Calculated results with some random noise added

Crystal  Symmetry  System  Method  Remark  Result
Si  -  chromium–aluminum defect pair (Crᵢ–Al(Si))  approximate HSE06 hybrid DFT  -  transition level below conduction band (+1/0) 0.64 eV
cubic BAs  -  vacancy–carbon defect pair (VB–CAs)  approximate HSE06 hybrid DFT  -  transition level above valence band (-1/-2) 0.8 eV
InP  -  silicon–magnesium defect pair (SiIn–MgIn)  approximate HSE06 hybrid DFT  -  binding energy (positive if they attract) (Mg_In(-1) + Si_In(+1) → Mg_In–Si_In(0)) 0.4 eV
HfO2  Pca21  N on O's site next to Ti on Hf's site  approximate HSE06 hybrid DFT  the host may rearrange around N_O–Ti_Hf(+5); the host may rearrange around N_O(+5); N_O(+5) may not be converged  binding energy (positive if they attract) (N_O(+5) + Ti_Hf(0) → N_O–Ti_Hf(+5)) 1.8 eV
sapphire (Al₂O₃)  -  lanthanum–lanthanum defect pair (LaAl–LaAl)  approximate HSE06 hybrid DFT  -  transition level below conduction band (+1/0) 7.23 eV
β-Si₃N₄  P6₃/m  phosphorus–germanium defect pair (PSi–GeSi)  approximate HSE06 hybrid DFT  -  binding energy (positive if they attract) (Ge_Si(0) + P_Si(+1) → Ge_Si–P_Si(+1)) 0.34 eV
SnO  P4/nmm  Cl migration by the interstitial mechanism, tetragonal, charge -1  approximate r2SCAN meta-GGA  -  migration barrier (within the (0 0 1) plane) 0.13 eV
rhombohedral AlLaO₃  R3̄c  interstitial tin (Snᵢ) diffusion, charge state +4  approximate r2SCAN meta-GGA  In r2SCAN a form with the displaced host atom further from the guest, or the host further rearranged, lies up to 0.5 eV below the lowest compact form  migration barrier (in all three dimensions) 3.51 eV
4H-SiC  P6₃mc  vacancy–germanium defect pair (VC–GeSi)  approximate HSE06 hybrid DFT  -  binding energy (positive if they attract) (Ge_Si(0) + v_C(0) → Ge_Si–v_C(0)) 0.51 eV
alpha-quartz SiO₂  -  magnesium–carbon defect pair (MgSi–CO)  approximate HSE06 hybrid DFT  C_O–Mg_Si(-3) may not be converged; C_O–Mg_Si(-4) may not be converged  transition level above valence band (-3/-4) 7.69 eV
ZrSiO4  I41/amd  Cu migration by the interstitial mechanism, zircon-type, charge +1  approximate HSE06 hybrid DFT  -  migration barrier (along [0 0 1]) 0.41 eV
monoclinic ZrO₂  -  yttrium–strontium defect pair (YZr–SrZr)  approximate HSE06 hybrid DFT  the host may rearrange around Sr_Zr–Y_Zr(-1)  transition level above valence band (-1/-3) 1.66 eV
c-In₂O₃  -  molybdenum–aluminum defect pair (MoIn–AlIn)  approximate HSE06 hybrid DFT  -  transition level above valence band (+3/+2) 2.16 eV
GaN  -  fluorine–carbon defect pair (Fᵢ–C(Ga))  approximate HSE06 hybrid DFT  C_Ga–F_i(+2) can rearrange into a lower defect; C_Ga–F_i can rearrange into a lower defect  transition level above valence band (+2/+1) -0.01 eV
AlN  -  lithium–carbon defect pair (LiAl–CN)  approximate HSE06 hybrid DFT  C_N–Li_Al(+5) can rearrange into a lower defect; C_N–Li_Al(+5) may not be converged; C_N–Li_Al(+4) can rearrange into a lower defect; C_N–Li_Al(+4) may not be converged; C_N–Li_Al can rearrange into a lower defect  transition level above valence band (+5/+4) 0.29 eV
cubic diamond (C)  -  germanium–arsenic defect pair (GeC–AsC)  approximate HSE06 hybrid DFT  As_C–Ge_C(-1) has rearranged away from the named sites; the host may rearrange around As_C–Ge_C(-1)  binding energy (positive if they attract) (Fermi level at the conduction band's bottom) -0.03 eV
AlAs  -  vacancy–silicon defect pair (VAs–SiAl)  approximate HSE06 hybrid DFT  Si_Al–v_As can rearrange into a lower defect  binding energy (positive if they attract) (Si_Al(+1) + v_As(-1) + e⁻ → Si_Al–v_As(-1)) 0.95 eV
beta-Ga₂O₃  C2/m  calcium–carbon defect pair (CaGa–CO)  approximate HSE06 hybrid DFT  -  binding energy (positive if they attract) (between neutral defects) 1.68 eV
fluorite-type CaF₂  Fm3̄m  interstitial silver (Agᵢ) diffusion, charge state 0, unpaired electrons: 1  approximate r2SCAN meta-GGA  -  migration barrier (in all three dimensions) 1.15 eV
monoclinic ordered Hf₀.₅Zr₀.₅O₂  Pc  titanium–gallium defect pair (TiHf–GaHf), ordered alloy  approximate HSE06 hybrid DFT  the host may rearrange around Ga_Hf–Ti_Hf(+1); the host may rearrange around Ga_Hf–Ti_Hf(+2)  transition level above valence band (+2/+1) 0.29 eV
GaAs  -  vacancy–boron defect pair (VAs–BGa)  approximate HSE06 hybrid DFT  the host may rearrange around B_Ga–v_As(-1); B_Ga–v_As can rearrange into a lower defect  transition level below conduction band (+1/-1) 0.67 eV